* Ba4SCl4 (space group C2/m): ML-r2SCAN+rVV10 SOC-corrected cohesive energy 4.44 eV per atom
* La2 Rh4 Zn3 (space group R-3m, #166): ML-r2SCAN smallest principal plasma frequency 2.69 eV